Values estimated by a neural network for possibly hypothetical materials (not calculations).

With ML-r²SCAN, we obtain for melt-quenched amorphous Co0.45Nb0.23Zr0.19Ni0.13 (remark: a learned potential made the glass; the modulus is about 15% above a fully relaxed glass's) a Young's modulus of 121 GPa. With ML-r2SCAN+rVV10, we obtain for glassy niobium silicon aluminum oxynitride (Nb0.41Si0.36Al0.23O1.52N0.38) (remark: a learned potential made the glass) a Young's modulus of 105 GPa. With ML-r2SCAN+rVV10, we obtain for glassy Si0.75Zr0.2Nb0.05 (2.000 g/cm3) (remark: a learned potential made the glass) a Young's modulus of 106 GPa. Calculations on glassy Te0.47P0.29Sn0.24 with ML-r2SCAN+rVV10 (remark: a learned potential made the glass) yield a Young's modulus of 25 GPa. Calculations on glassy K0.49N0.41C0.1 (2.279 g/cm3) with ML-r2SCAN+rVV10 (remark: a learned potential made the glass) yield a Young's modulus of 36 GPa. Calculations on glassy Se0.9Si0.06Sr0.04 with ML-r2SCAN+rVV10 (remark: a learned potential made the glass) yield a Young's modulus of 13 GPa. With ML-r²SCAN, we obtain for melt-quenched amorphous Ni0.85B0.09Si0.06 (remark: a learned potential made the glass; the modulus is about 15% above a fully relaxed glass's) a Young's modulus of 125 GPa. With ML-r2SCAN+rVV10, we obtain for glassy Si0.52C0.29H0.12O0.07 (2.075 g/cm3) (remark: a learned potential made the glass) a Young's modulus of 102 GPa. Calculations on glassy Te0.74Ge0.16Sb0.1 with ML-r2SCAN+rVV10 (remark: a learned potential made the glass) yield a Young's modulus of 20 GPa. Calculations on SiC:H glass (68 at.% Si, 9 at.% C and 23 at.% H, density 2.200 g/cm³) with ML-r2SCAN+rVV10 (remark: a learned potential made the glass) yield a Young's modulus of 98 GPa. Calculations on amorphous Sn48Ge32Lu20 oxide with ML-r2SCAN+rVV10 (remark: a learned potential made the glass) yield a Young's modulus of 105 GPa. With ML-r2SCAN+rVV10, we obtain for glassy In0.43Ga0.25Sn0.19W0.13Ox (remark: a learned potential made the glass) a Young's modulus of 102 GPa. With ML-r2SCAN+rVV10, we obtain for glassy calcium lanthanum oxynitride (Ca0.63La0.37O0.643N0.362) (remark: a learned potential made the glass) a Young's modulus of 62 GPa. Calculations on melt-quenched amorphous Fe0.81B0.12Co0.07 with ML-r²SCAN (remark: a learned potential made the glass; the modulus is about 15% above a fully relaxed glass's) yield a Young's modulus of 159 GPa. Calculations on amorphous Sb66P34 oxide with ML-r2SCAN+rVV10 (remark: a learned potential made the glass) yield a Young's modulus of 62 GPa. Calculations on amorphous B62Si38 oxynitride with 31% N with ML-r2SCAN+rVV10 (remark: a learned potential made the glass) yield a Young's modulus of 68 GPa.